{"formula": "a-Ta0.7La0.3O2.2/Si3Ge heterojunction", "xc": "ML-r2SCAN with hybrid band edges", "remark": "a learned potential made the glass; this method failed a lab check", "conduction band offset (insulator relative to the semiconductor) [eV]": 1.31}
{"formula": "amorphous Ti0.6Be0.4O1.37N0.15 on 4H-SiC", "xc": "ML-r2SCAN with hybrid band edges", "remark": "a learned potential made the glass; this method failed a lab check", "conduction band offset (insulator relative to the semiconductor) [eV]": -0.45}
{"formula": "a-BeO/Ge heterojunction", "xc": "ML-r2SCAN with hybrid band edges", "remark": "a learned potential made the glass; this method failed a lab check", "conduction band offset (insulator relative to the semiconductor) [eV]": 4.18}
{"formula": "a-Y0.9Al0.1O1.29N0.14/AlGaAs2 heterojunction", "xc": "ML-r2SCAN with hybrid band edges", "remark": "a learned potential made the glass; this method failed a lab check", "conduction band offset (insulator relative to the semiconductor) [eV]": 1.15}
{"formula": "a-TmO1.29N0.14/1L MoTe2 heterojunction", "xc": "ML-r2SCAN with hybrid band edges", "remark": "a learned potential made the glass; this method failed a lab check; 4f levels left out", "conduction band offset (insulator relative to the semiconductor) [eV]": 2.61}
{"formula": "a-Tm0.8Nb0.2O1.7/GaN heterojunction", "xc": "ML-r2SCAN with hybrid band edges", "remark": "a learned potential made the glass; this method failed a lab check; 4f levels left out", "conduction band offset (insulator relative to the semiconductor) [eV]": 1.28}
{"formula": "a-Zr0.9Hf0.1O2/4H-SiC heterojunction", "xc": "ML-r2SCAN with hybrid band edges", "remark": "a learned potential made the glass; this method failed a lab check", "conduction band offset (insulator relative to the semiconductor) [eV]": 0.34}
{"formula": "amorphous Gd2O3 on monolayer MoS2", "xc": "ML-r2SCAN with hybrid band edges", "remark": "a learned potential made the glass; this method failed a lab check", "conduction band offset (insulator relative to the semiconductor) [eV]": 3.29}
{"formula": "a-Ge0.7Ta0.3O1.45/4H-SiC heterojunction", "xc": "ML-r2SCAN with hybrid band edges", "remark": "a learned potential made the glass; this method failed a lab check", "conduction band offset (insulator relative to the semiconductor) [eV]": 0.44}
{"formula": "a-Ca0.8B0.2O1.1/GaN heterojunction", "xc": "ML-r2SCAN with hybrid band edges", "remark": "a learned potential made the glass; this method failed a lab check", "conduction band offset (insulator relative to the semiconductor) [eV]": 1.60}
{"formula": "a-Ge0.9Sc0.1O1.95/GaN heterojunction", "xc": "ML-r2SCAN with hybrid band edges", "remark": "a learned potential made the glass; this method failed a lab check", "conduction band offset (insulator relative to the semiconductor) [eV]": 1.05}
{"formula": "a-Ti0.9Si0.1O2/1L WS2 heterojunction", "xc": "ML-r2SCAN with hybrid band edges", "remark": "a learned potential made the glass; this method failed a lab check", "conduction band offset (insulator relative to the semiconductor) [eV]": 0.11}
{"formula": "a-Mg0.6La0.4O1.54Hf0.17/4H-SiC heterojunction", "xc": "ML-r2SCAN with hybrid band edges", "remark": "a learned potential made the glass; this method failed a lab check", "conduction band offset (insulator relative to the semiconductor) [eV]": 0.29}
{"formula": "amorphous B0.8Mg0.2O1.4 on GaN", "xc": "ML-r2SCAN with hybrid band edges", "remark": "a learned potential made the glass; this method failed a lab check", "conduction band offset (insulator relative to the semiconductor) [eV]": 4.16}
{"formula": "a-Y0.6Al0.4O1.5/4H-SiC heterojunction", "xc": "ML-r2SCAN with hybrid band edges", "remark": "a learned potential made the glass; this method failed a lab check", "conduction band offset (insulator relative to the semiconductor) [eV]": 0.57}
{"formula": "a-Y0.5Ga0.5O0.91N0.39/Ge heterojunction", "xc": "ML-r2SCAN with hybrid band edges, after melting in r2SCAN", "remark": "this method failed a lab check", "conduction band offset (insulator relative to the semiconductor) [eV]": 1.46}